Surrogate-model predictions

Compound; Method; Remark; Work of separation [J/m²]
Pbcn FeAl3Si2(001) on Pm-3m TmAu(111); estimated r2SCAN+rVV10; -; 2.96
hexagonal NbGe2(10-10)/cubic KMgH3(110) interface; estimated r2SCAN+rVV10; this method failed a lab check: work of separation; 1.42
Pm-3m BaNbO3(110) on P-3m1 Ag2F(01-11); estimated r2SCAN+rVV10; -; 2.03
P63/mmc PdTe(10-10) on Cmcm Fe3Al2Si4(010); estimated r2SCAN+rVV10; -; 2.42
I4/mcm CuAl2(101) on Pm-3m SrTl(110); estimated r2SCAN+rVV10; -; 1.72
hexagonal ScB2(11-20)/tetragonal CaHCl(001) interface; estimated r2SCAN+rVV10; this method failed a lab check: work of separation; 0.42
cubic LaRu2(100)/orthorhombic YScO3(100) interface; estimated r2SCAN+rVV10; this method failed a lab check: work of separation; 1.71
cubic YP(100)/hexagonal SrAgP(10-10) interface; estimated r2SCAN+rVV10; this method failed a lab check: work of separation; 0.67
rhombohedral KDyS2(10-14)/cubic BaZrO3(100) interface; estimated r2SCAN+rVV10; -; 1.45
trigonal Sc2C(0001)/rhombohedral PtCoO2(0001) interface; estimated r2SCAN+rVV10; -; 6.5
tetragonal TiSb2(112)/hexagonal WS2(0001) interface; estimated r2SCAN+rVV10; this method failed a lab check: work of separation; 0.39
Pnma SrSnO3(010) on I4/mcm SrS2(112); estimated r2SCAN+rVV10; -; 1.36
P-3m1 PtTe2(0001) on Fd-3m Bi2Ir2O7(111); estimated r2SCAN+rVV10; -; 0.99
cubic Cu3VS4(100)/orthorhombic Ba3GeO(010) interface; estimated r2SCAN+rVV10; -; 1.48
Zn(0001) on Sn-ended Zr2SnC(0001) (211 MAX structure); estimated r2SCAN+rVV10; this method has passed no lab check, and failed one on pairs that react; 1.39
CuPd(110)–WB(112) interface; estimated r2SCAN+rVV10; this method has passed no lab check, and failed one on pairs that react; 3.83
P6/mmm YB2(10-10) on I4/mmm MoSi2(001); estimated r2SCAN+rVV10; -; 4.24
Fm-3m Cu(110) on P212121 BaGeO3(001); estimated r2SCAN+rVV10; this method failed a lab check: work of separation; 0.85
tetragonal HfSiS(001)/cubic V(111) interface; estimated r2SCAN+rVV10; -; 2.36
cubic NdS(100)/W(110) [Im-3m] interface; estimated r2SCAN+rVV10; -; 2.08
Sb(0001)–ZrSi(210) interface; estimated r2SCAN+rVV10; this method has passed no lab check, and failed one on pairs that react; 1.09
cubic TiN(100)/cubic ZrN(100) interface; estimated r2SCAN+rVV10; -; 1.3
Ba(110)–BeAl2O4(101) interface; estimated r2SCAN+rVV10; this method failed a lab check: a work of adhesion's change between two substrates; 1.23
tetragonal Nb4O5(100)/tetragonal BaS3(001) interface; estimated r2SCAN+rVV10; this method failed a lab check: work of separation; 2.92
tetragonal ScVO4(110)/rhombohedral NaRhO2(10-14) interface; estimated r2SCAN+rVV10; -; 1.06
cubic SrHg(110)/cubic Cr(100) interface; estimated r2SCAN+rVV10; -; 1.58
cubic Nb3Ge(111)/hexagonal Ru7B3(0001) interface; estimated r2SCAN+rVV10; -; 5.77
tetragonal ZrS(001)/cubic BeS(100) interface; estimated r2SCAN+rVV10; this method failed a lab check: work of separation; 0.94
cubic Y2C3(100)/cubic NdS(100) interface; estimated r2SCAN+rVV10; -; 1.29
cubic SrSe(100)/rhombohedral Ba2BiSbO6(01-12) interface; estimated r2SCAN+rVV10; -; 0.72
cubic SrS(100)/orthorhombic LaAsTe(101) interface; estimated r2SCAN+rVV10; -; 0.6
cubic NbFeSb(110)/trigonal La2O2Se(01-11) interface; estimated r2SCAN+rVV10; -; 1.15